Surrogate-model predictions

Crystal, Functional, Remark, Work of separation [J/m²]
WSi2(001) (I4/mmm) with a Cu3Ge(001) (Pmmn) overlayer, ML-estimated r2SCAN+rVV10, -, 2.66
Rb2Se(111) (Fm-3m) with a LuPd(111) (Pm-3m) overlayer, ML-estimated r2SCAN+rVV10, this method failed a lab check: work of separation, 0.57
Ta2GaC(0001) (P63/mmc) with a LiGa(111) (Fd-3m) overlayer, ML-estimated r2SCAN+rVV10, -, 2.57
Im-3m Li(110) on P4/nmm Ba2OTe(001), ML-estimated r2SCAN+rVV10, this method failed a lab check: work of separation, 0.4
F-43m LiZnN(110) on Fd-3m ZnRh2O4(110), ML-estimated r2SCAN+rVV10, -, 2.23
Sn(100) on top of scheelite-structured PbWO4(001), ML-estimated r2SCAN+rVV10, this method failed a lab check: a work of adhesion's change between two substrates, 0.39
ZnGeN2(010) (Pna21) with a NaMgF3(010) (Pnma) overlayer, ML-estimated r2SCAN+rVV10, -, 1.43
YB2(10-11) (P6/mmm) with a Nb3B4(001) (Immm) overlayer, ML-estimated r2SCAN+rVV10, -, 3.59